Machine-learning estimates, not calculations

We ran ML-predicted r²SCAN+rVV10 on cubic ZrIr₃ (111) grown on TiSi₂ (010) (Fddd) and found that its work of separation (WoS) is 4.54 J m-2.

We ran ML-predicted r²SCAN+rVV10 on orthorhombic YSi (010) grown on tetragonal Hf₅Te₄ (110) and found that its work of separation (WoS) is 1.21 J m-2.

When rhombohedral Ni₃S₂ (101̄1) grown on rhombohedral La₄Ti₃O₁₂ (101̄4) is calculated with ML-predicted r²SCAN+rVV10 (remark: this method failed a lab check: work of separation), the work of separation (WoS) is 0.78 J m-2.

When rhombohedral Bi (0001) grown on cubic Ag (110) is calculated with ML-predicted r²SCAN+rVV10, the work of separation (WoS) is 1.06 J m-2.

When Pna21 BiInO3(110) on Fd-3m CoAl2O4(100) is calculated with ML-predicted r²SCAN+rVV10, the work of separation (WoS) is 1.42 J m-2.

We ran ML-predicted r²SCAN+rVV10 on hexagonal TiSe (101̄0) grown on hexagonal TaS₂ (0001) and found that its work of separation (WoS) is 0.4 J m-2.

When hexagonal ScB₂ (101̄1) grown on hexagonal SrCuAs (101̄0) is calculated with ML-predicted r²SCAN+rVV10 (remark: this method failed a lab check: work of separation), the work of separation (WoS) is 1.51 J m-2.

When HfC (110) with a CuZn (110) overlayer is calculated with ML-predicted r²SCAN+rVV10 (remark: this method has passed no lab check, and failed one on pairs that react), the interfacial cleavage energy is 3.47 J m-2.